Machine-learning estimates, not calculations

the Pnma Ni₂Si (001)/Cmcm ZrSi₂ (010) interface was studied in ML-predicted r²SCAN+rVV10, where its work of interfacial separation equals 4.24 J/m^2.

Within ML-predicted r²SCAN+rVV10, the P6₃/mmc SrIn₂P₂ (0001)/P2₁2₁2₁ ZnO₂H₂ (001) interface is found to have a work of interfacial separation of 1.31 J/m^2.

the Cmcm YGe₃ (010)/P6/mmm ThNi₂ (10-11) interface was studied in ML-predicted r²SCAN+rVV10, where its work of interfacial separation equals 3.03 J/m^2.

P4/mmm MnGa(001) on Cmcm NiB(111) was studied in ML-predicted r²SCAN+rVV10, where its work of interfacial separation equals 3.84 J/m^2.

Pm-3m NdZn(111) on Fm-3m RaF2(111) was studied in ML-predicted r²SCAN+rVV10 (remark: this method failed a lab check: work of separation), where its work of interfacial separation equals 0.87 J/m^2.

the Pnma Ir₂Si (001)/Fm-3m LiH (100) interface was studied in ML-predicted r²SCAN+rVV10 (remark: this method failed a lab check: work of separation), where its work of interfacial separation equals 1.38 J/m^2.

the P6₃/mmc Ti (0001)/R-3m NaInSe₂ (10-11) interface was studied in ML-predicted r²SCAN+rVV10 (remark: this method failed a lab check: work of separation), where its work of interfacial separation equals 2.38 J/m^2.

Within ML-predicted r²SCAN+rVV10, the Imma BaAg₂ (112)/Pm-3m TlCl (110) interface (remark: this method failed a lab check: work of separation) is found to have a work of interfacial separation of 0.87 J/m^2.

the Fd-3m LaMg₂ (111)/F-43m TiPtSn (110) interface was studied in ML-predicted r²SCAN+rVV10 (remark: this method failed a lab check: work of separation), where its work of interfacial separation equals 2.57 J/m^2.

Within ML-predicted r²SCAN+rVV10, Pnma Co2Si(001) on P213 RuGe(100) (remark: this method failed a lab check: work of separation) is found to have a work of interfacial separation of 3.68 J/m^2.

Within ML-predicted r²SCAN+rVV10, the Fd-3m LiZn (111)/Fm-3m PbF₂ (111) interface (remark: this method failed a lab check: work of separation) is found to have a work of interfacial separation of 1.13 J/m^2.

Fm-3m Ni(111) on I4/mmm NbGa3(101) was studied in ML-predicted r²SCAN+rVV10, where its work of interfacial separation equals 3.58 J/m^2.

Within ML-predicted r²SCAN+rVV10, the Pmmn Cu₃Sn (100)/Im-3m Li (111) interface is found to have a work of interfacial separation of 1.86 J/m^2.

the Pnma NiSi (011)/C2/c BiVO₄ (110) interface was studied in ML-predicted r²SCAN+rVV10 (remark: this method failed a lab check: work of separation), where its work of interfacial separation equals 1.33 J/m^2.

Within ML-predicted r²SCAN+rVV10, the P4₂/mnm CrO₂ (101)/Fm-3m PtSn₂ (111) interface is found to have a work of interfacial separation of 1.22 J/m^2.

the Pnma Co₂Si (100)/I4/m Nb₅Se₄ (110) interface was studied in ML-predicted r²SCAN+rVV10, where its work of interfacial separation equals 2.55 J/m^2.

the P6₃/mmc Be (10-10)/P4₂/mnm SnO₂ (110) interface was studied in ML-predicted r²SCAN+rVV10 (remark: this method failed a lab check: work of separation), where its work of interfacial separation equals 2.05 J/m^2.

Re(0001) on Zr-ended SrZrO3(101) (orthorhombic perovskite structure) was studied in ML-predicted r²SCAN+rVV10 (remark: this method failed a lab check: a work of adhesion's change between two substrates), where its work of separation (WoS) equals 1.52 J/m^2.

Within ML-predicted r²SCAN+rVV10, Fm-3m Pb(111) on F-43m InP(110) (remark: this method failed a lab check: work of separation) is found to have a work of interfacial separation of 0.73 J/m^2.

Fm-3m Co2FeAl(111) on P4mm BaTiO3(100) was studied in ML-predicted r²SCAN+rVV10 (remark: this method failed a lab check: work of separation), where its work of interfacial separation equals 1.98 J/m^2.

the R-3m LiPb (11-20)/I4/mcm Nb₅Si₃ (110) interface was studied in ML-predicted r²SCAN+rVV10, where its work of interfacial separation equals 2.16 J/m^2.

I4/mmm TiGa3(112) on Pbcn BiVO4(010) was studied in ML-predicted r²SCAN+rVV10 (remark: this method failed a lab check: work of separation), where its work of interfacial separation equals 1.34 J/m^2.

the P6₃/mmc GaSe (0001)/F-43m GaN (110) interface was studied in ML-predicted r²SCAN+rVV10, where its work of interfacial separation equals 0.38 J/m^2.

Within ML-predicted r²SCAN+rVV10, the P6₃/mmc Tc (10-10)/F-43m ZnTe (100) interface (remark: this method failed a lab check: work of separation) is found to have a work of interfacial separation of 1.83 J/m^2.

Fm-3m LaH2(111) on Pnma YFeO3(110) was studied in ML-predicted r²SCAN+rVV10 (remark: this method failed a lab check: work of separation), where its work of interfacial separation equals 1.73 J/m^2.

Within ML-predicted r²SCAN+rVV10, the I4/mmm MoSi₂ (001)/R32 Ni₃Se₂ (11-20) interface is found to have a work of interfacial separation of 3.86 J/m^2.

Within ML-predicted r²SCAN+rVV10, the C2 Ni₅Ge₃ (110)/P6₃mc ZnO (10-10) interface (remark: this method failed a lab check: work of separation) is found to have a work of interfacial separation of 2 J/m^2.

Within ML-predicted r²SCAN+rVV10, the Pm-3m CuAu₃ (100)/I4/mmm Sr₂TiO₄ (001) interface (remark: this method failed a lab check: work of separation) is found to have a work of interfacial separation of 1.02 J/m^2.

Within ML-predicted r²SCAN+rVV10, the C2 Ni₅Ge₃ (100)/F-43m LuNiSb (110) interface (remark: this method failed a lab check: work of separation) is found to have a work of interfacial separation of 2.71 J/m^2.

Within ML-predicted r²SCAN+rVV10, the C2/m Nb₂Se (001)/I4/mcm KN₃ (112) interface (remark: this method failed a lab check: work of separation) is found to have a work of interfacial separation of 0.6 J/m^2.

Within ML-predicted r²SCAN+rVV10, the C2/m Ni₃Sn₄ (20-1)/P-3m1 HfTe₂ (0001) interface is found to have a work of interfacial separation of 0.62 J/m^2.

Within ML-predicted r²SCAN+rVV10, the I-42d CdSiAs₂ (101)/F-43m InAs (110) interface is found to have a work of interfacial separation of 0.69 J/m^2.